At the ML-r2SCAN level, Bi3Hf on amorphous HfO2 (remark: a learned potential made the glass; this method failed a lab check) shows an effective work function of the metal on the dielectric of 3.85 eV. According to ML-r2SCAN, crystalline NbZrN$_2$/a-Al$_2$O$_3$ (remark: a learned potential made the glass; this method failed a lab check) has an effective work function of the metal on the dielectric of 4.08 eV. According to ML-r2SCAN, Sb3W on amorphous HfO2 (remark: a learned potential made the glass; this method failed a lab check) has an effective work function of the metal on the dielectric of 4.66 eV. According to ML-r2SCAN, crystalline Ag$_3$Ti/a-SiO$_2$ (remark: a learned potential made the glass; this method failed a lab check) has an effective work function of the metal on the dielectric of 4.01 eV. According to ML-r2SCAN, crystalline HfMoC$_2$/a-Al$_2$O$_3$ (remark: a learned potential made the glass; this method failed a lab check) has an effective work function of the metal on the dielectric of 3.92 eV. At the ML-r2SCAN level, crystalline Mo3ScN4 on amorphous HfSiO4 (remark: a learned potential made the glass; this method failed a lab check) shows an effective work function of the metal on the dielectric of 3.98 eV. According to ML-r2SCAN, Pt$_3$Ag/a-Al$_2$O$_3$, with 2 O/nm² at the interface (remark: a learned potential made the glass; this method failed a lab check) has an effective work function of the metal on the dielectric of 5.55 eV. At the ML-r2SCAN level, crystalline Ir$_3$Sc/a-HfO$_2$ (remark: a learned potential made the glass; this method failed a lab check) shows an effective work function of the metal on the dielectric of 4.34 eV. At the ML-r2SCAN level, Ag3Mo on amorphous Al2O3 (remark: a learned potential made the glass; this method failed a lab check) shows an effective work function of the metal on the dielectric of 4.10 eV. At the ML-r2SCAN level, crystalline PdRe/a-ZrO$_2$ (remark: a learned potential made the glass; this method failed a lab check) shows an effective work function of the metal on the dielectric of 4.41 eV. According to ML-r2SCAN, Tc$_3$Ca/a-HfO$_2$ (remark: a learned potential made the glass; this method failed a lab check) has an effective work function of the metal on the dielectric of 3.33 eV. At the ML-r2SCAN level, crystalline Al$_3$Zr/a-ZrO$_2$ (remark: a learned potential made the glass; this method failed a lab check) shows an effective work function of the metal on the dielectric of 3.66 eV. At the ML-r2SCAN level, CaCd/a-SiO$_2$ (remark: a learned potential made the glass; this method failed a lab check) shows an effective work function of the metal on the dielectric of 3.05 eV. According to ML-r2SCAN, Au3Nb on amorphous SiO2 (remark: a learned potential made the glass; this method failed a lab check) has an effective work function of the metal on the dielectric of 4.55 eV. At the ML-r2SCAN level, crystalline PbC/a-Al$_2$O$_3$ (remark: a learned potential made the glass; this method failed a lab check) shows an effective work function of the metal on the dielectric of 4.08 eV. According to ML-r2SCAN, PtPd$_3$/a-Al$_2$O$_3$ (remark: a learned potential made the glass; this method failed a lab check) has an effective work function of the metal on the dielectric of 5.08 eV. According to ML-r2SCAN, BiPb on amorphous HfSiO4 (remark: a learned potential made the glass; this method failed a lab check) has an effective work function of the metal on the dielectric of 4.30 eV. According to ML-r2SCAN, crystalline CaRhN$_2$/a-SiO$_2$ (remark: a learned potential made the glass; this method failed a lab check) has an effective work function of the metal on the dielectric of 3.44 eV. According to ML-r2SCAN, PdW on amorphous HfSiO4 (remark: a learned potential made the glass; this method failed a lab check) has an effective work function of the metal on the dielectric of 4.56 eV. According to ML-r2SCAN, crystalline ZrNb/a-ZrO$_2$, with 4.5 O/nm² at the interface (remark: a learned potential made the glass; this method failed a lab check) has an effective work function of the metal on the dielectric of 3.59 eV. At the ML-r2SCAN level, crystalline Nb3Au on amorphous HfO2 (remark: a learned potential made the glass; this method failed a lab check) shows an effective work function of the metal on the dielectric of 3.85 eV. At the ML-r2SCAN level, crystalline TiV/a-ZrO$_2$ (remark: a learned potential made the glass; this method failed a lab check) shows an effective work function of the metal on the dielectric of 3.62 eV. At the ML-r2SCAN level, crystalline Mo$_3$NbN$_4$/a-Al$_2$O$_3$ (remark: a learned potential made the glass; this method failed a lab check) shows an effective work function of the metal on the dielectric of 3.59 eV. According to ML-r2SCAN, RhRe/a-Al$_2$O$_3$ (remark: a learned potential made the glass; this method failed a lab check) has an effective work function of the metal on the dielectric of 4.61 eV.